These calculated values have been blurred a little, so none is exact.

With approximate HSE06 + spin-orbit coupling, the segregation energy from the bulk for B for Si in plane 1 (site 1, with 1 Ti, 1 Ge and 3 Si as neighbours) at a contact of amorphous Ti0.50(Si,Ge)0.50 on Si0.5Ge0.5, sample 18 is about -0.94 eV.
For the segregation energy from the bulk for the S dopant occupying Si site 1 in layer 4 of an amorphous Ti₀.₃₃(Si,Ge)0.67 contact to Si₀.₅Ge₀.₅ (1 Ge and 3 Si nearest neighbors, sample 4), the approximate r²SCAN (Ansatz, on VASP's structure, k points: 4) value is about -0.8 eV.
Based on approximate r²SCAN (Ansatz, unrelaxed), the segregation energy from the bulk for P for Si in plane 2 (site 2, with 1 Zr and 4 Si as neighbours) at a contact of amorphous Zr0.50Si0.50 on Si, sample 2 is estimated at about -0.3 eV.
The segregation energy from the bulk that approximate r²SCAN (Ansatz, on VASP's structure) assigns to the C dopant occupying Si site 1 in layer 2 of an amorphous Ti₀.₅₀(Si,Ge)0.50 contact to Si₀.₅Ge₀.₅ (2 Ge and 2 Si nearest neighbors, sample 17) is about -0.2 eV.
Turning to Al for Si in plane 3 (site 1, with 1 Ge and 3 Si as neighbours) at a contact of amorphous Ti0.50(Si,Ge)0.50 on Si0.5Ge0.5, wide sample 3, the approximate r²SCAN (VASP, unrelaxed, k points: 3) segregation energy from the bulk amounts to about -0.16 eV.
Applied to an amorphous Ti₀.₅₀Si₀.₅₀ contact on Si (sample 1) with As in place of the Si atom at site 1 in the film (adjacent to 4 Ti and 1 Si), approximate HSE06 (VASP, unrelaxed, k points: 2) gives the segregation energy from the bulk as -1.2 eV.
The approximate r²SCAN (VASP, unrelaxed, k points: 2, spin orbit: False) functional places the segregation energy from the bulk for a-Ni₀.₅₀(Si,Ge)0.50/Si₀.₅Ge₀.₅ contact sample 2 with Sn incorporated on Ge site 3 (layer 1, neighbouring atoms: 1 Ni, 1 Ge, 2 Si) at -0.41 eV.
For the Sn_Si defect with 3 Ge and 1 Si in its coordination shell at site 1 in plane 2 of the Si₀.₅Ge₀.₅/a-Ti₀.₅₀(Si,Ge)0.50 junction (wide sample 1), approximate r²SCAN (VASP, relaxed) gives the segregation energy from the bulk as -0.05 eV.
Here the segregation energy from the bulk for an amorphous Ti₀.₅₀Si₀.₅₀ contact on Si (sample 1) with P in place of the Si atom at site 1 in the film (adjacent to 4 Ti and 1 Si) is given by approximate HSE06 + spin-orbit coupling as about -1.1 eV.
The approximate r²SCAN (VASP, relaxed) functional places the segregation energy from the bulk for As for Si in plane 5 (site 1, with 1 Ge and 3 Si as neighbours) at a contact of amorphous Ti0.33(Si,Ge)0.67 on Si0.5Ge0.5, sample 4 at about 0.11 eV.
Q: What is the approximate HSE06 + spin-orbit coupling segregation energy from the bulk for Ga for Ge in plane 5 (site 8, with 1 Ge and 3 Si as neighbours) at a contact of amorphous Ti0.50(Si,Ge)0.50 on Si0.5Ge0.5, wide sample 3? A: -0.21 eV.
Estimated segregation energy from the bulk for an amorphous Ti₀.₅₀Si₀.₅₀ contact on Si (sample 1) with Sb at void site 1 of the film, next to 1 Ti and 8 Si atoms (approximate r²SCAN (VASP, relaxed, spin orbit: False)): -0.31 eV.
This section concerns As for Ge in the film (site 3, with 5 Ti and 2 Ge as neighbours) at a contact of amorphous Ti0.50Ge0.50 on Ge, sample 1, whose segregation energy from the bulk in approximate HSE06 + spin-orbit coupling is -1.21 eV.
Next is As substituting for Si in plane 4 (site 1, 4 Si neighbors) at the a-Ti₀.₅₀Si₀.₅₀/Si interface, wide sample 8, where approximate r²SCAN (VASP, relaxed) puts the segregation energy from the bulk at -0.86 eV.
This section concerns the B-on-Si defect in atomic layer 4 (site 1, next to 4 Si atoms) of the Si/amorphous Ti₀.₅₀Si₀.₅₀ junction, sample 5, whose segregation energy from the bulk in approximate r²SCAN (Ansatz, on VASP's structure, k points: 4) is about -1.0 eV.
In approximate r²SCAN (Ansatz, unrelaxed), the segregation energy from the bulk associated with the S dopant occupying Si site 1 in layer 2 of an amorphous Ti₀.₅₀(Si,Ge)0.50 contact to Si₀.₅Ge₀.₅ (3 Ge and 1 Si nearest neighbors, sample 10) is -1.15 eV.
